A fitted model's guesses for known or invented materials.

Co3(SeO3)3·H2O (P-1) by ML-r²SCAN -> hole mass 14.5 m_e
CuAu(101) on Nb2O5(111) (B-type pentoxide structure) by ML-r2SCAN+rVV10 with HSE06 band edges -> electron barrier 0.66 eV
Mg2Sc2O5 (R3m) by ML-HSE06 (remark: without LO-TO splitting) -> highest zone-center phonon 704 cm-1
Al6B (Cmcm), (010)-oriented surface by ML-r²SCAN -> work function 4.22 eV
YOS (Cmce) by ML-r²SCAN -> static dielectric constant 14.0
Cd4P2I3 (Pa-3) by ML-r²SCAN -> bulk modulus 33.0 GPa
non-crystalline TiBON (34.1 at.% Ti, 5.1 at.% B, 30.4 at.% O and 30.4 at.% N) by ML-r²SCAN (remark: a learned potential made the glass) -> static dielectric constant 31.9
K2TaVO6 (R3m) by ML-r²SCAN -> shear modulus 44.4 GPa